Machine-learning estimates (not simulated directly)

| crystal | symmetry | theory | imaginary dielectric function ε_2(633 nm) |
|---|---|---|---|
| Co6Ni3Ir | P21/m | ML-r²SCAN | 27.4 |
| CrCo5 | Cmmm | ML-r²SCAN | 33.4 |
| Li3Fe3Ni5 | C222 | ML-r²SCAN | 21.1 |
| La3Ga3Si2 | Cmcm | ML-r²SCAN | 17.4 |
| YSc2Zn2 | I4/mmm | ML-r²SCAN | 15.4 |
| Ca4AuSn | P21/m | ML-r²SCAN | 15.8 |
| Er2Sc3S6 | I4/mmm | ML-r²SCAN | 2.1 |
| ScMgPtAl2 | P4/nmm | ML-r²SCAN | 17.6 |
| Sc3Al5 | I4/mmm | ML-r²SCAN | 22.3 |
| Sc3Zn4Sn4 | Immm | ML-r²SCAN | 24.3 |
| ScTiPt2 | Amm2 | ML-r²SCAN | 19.9 |
| Sr2CaNi4 | R-3m | ML-r2SCAN+rVV10 | 11.1 |
| Ni9IrPt2 | P4/mmm | ML-r²SCAN | 25.1 |
| Ag4H5 | P-1 | ML-r2SCAN+rVV10 | 3.4 |
| Ta6CoAl2 | P-62m | ML-r²SCAN | 25.0 |
| Ca2Ir3PdSb4 | P-4m2 | ML-r²SCAN | 9.8 |
| Ni5AuRh4 | P4/mmm | ML-r²SCAN | 24.9 |
| Al6Zn5CdGaPt3 | R3m | ML-r²SCAN | 11.7 |
| Sr2Ti4Sn3Ge | P-4m2 | ML-r²SCAN | 17.6 |
| CaAuAl2 | Cmcm | ML-r²SCAN | 18.9 |
| Ti13Ga3Te4Ru5 | I-4m2 | ML-r²SCAN | 24.3 |
| Hf4Os3Zn | Im-3m | ML-r²SCAN | 25.0 |
| Na2In3Ge | P3m1 | ML-r²SCAN | 29.9 |
| Mg2Ga5Zn | Pbam | ML-r²SCAN | 22.2 |